Machine-learning estimates, not calculations

Compound & Symmetry & System & Theory & Remark & Result \\
\hline
β-Si3N4 & - & I on N's site next to In on Si's site & ML-estimated HSE06 & - & binding energy with pair and constituents neutral 4.01 eV \\
MgO & Fm-3m & complex of Sc on the Mg site and a N atom at an interstitial site & surrogate HSE06 & shallow levels aren't counted & E(+2/+1) − E_VBM 1.65 eV \\
rutile SnO2 & P42/mnm & interstitial Ni next to interstitial vanadium (V, which isn't a vacancy) & ML-estimated HSE06 & shallow levels aren't counted & triple donor level (3+/2+) below Ec 0.86 eV \\
ferroelectric orthorhombic HfO2 & - & nearest-neighbor pair of Zr on the Hf site and As in place of one O atom & ML-HSE06 & - & binding energy evaluated at the host's own trapped hole's level 0.13 eV \\
β-Ga2O3 & C2/m & Nb occupying one Ga site immediately neighbouring Ca at a site normally held by Ga & ML-HSE06 & - & binding energy (Fermi level at the host's own trapped hole's level) 0.34 eV \\
cuprite Cu2O & - & Li on Cu's site next to interstitial Fe & ML-predicted HSE06 & - & binding energy (positive if they attract) (Li_Cu(0) + Fe_i(0) → Li_Cu–Fe_i(0)) 0.14 eV \\
orthorhombic YF3 & - & interstitially diffusing As, q = -1 & ML-r2SCAN & - & migration barrier 0.64 eV \\
wurtzite GaN & - & Be_i defect immediately neighbouring an interstitial Ga atom & ML-HSE06 & shallow levels aren't counted & ε(+2/+1) measured down from the conduction band edge 0.61 eV \\
diamond (C) & - & F interstitial in the first coordination shell of K at an interstitial site & estimated HSE06 & - & neutral binding energy 6.9 eV \\
wurtzite AlN & P63mc & complex of manganese replacing an aluminum atom and a Mn_i interstitial & ML-estimated HSE06 & - & binding energy (positive if they attract) (Mn_Al(0) + Mn_i(+1) → Mn_Al–Mn_i(+1)) 1.88 eV \\
α-quartz SiO2 & P3221 & Zn occupying one Si site in the first coordination shell of one C atom in place of a host Si atom & ML-predicted HSE06 & shallow levels aren't counted & transition level above valence band (0/-1) 1.94 eV \\
Si2N2O & Cmc21 & F atom occupying an O site beside Ag replacing a Si atom & ML-estimated HSE06 & - & energy gain upon Ag_Si(0) + F_O(+1) → Ag_Si–F_O(+1) 1.48 eV \\
zircon-type HfSiO4 & - & Cd_Hf-Mg_Si complex & estimated HSE06 & - & binding energy (positive if they attract) (Cd_Hf(0) + Mg_Si(0) → Cd_Hf–Mg_Si(0)) 1.28 eV \\
zincite (ZnO) & - & complex of substitutional In on the Zn site and La substituting for Zn at nearest-neighbour separation & surrogate HSE06 & - & association energy for In_Zn(+1) + La_Zn(+1) → In_Zn–La_Zn(+2) -0.43 eV \\
InGaZnO4 & P2/m & Ag on Zn's site next to Ti on Ga's site, an ordered alloy & estimated HSE06 & - & binding energy at E_F = mid-gap 0.48 eV \\
monoclinic ZrO2 & - & substitutional tungsten on the zirconium sublattice paired with interstitial nickel & estimated HSE06 & shallow levels aren't counted & ε(+4/+3) above the valence band maximum 1.81 eV \\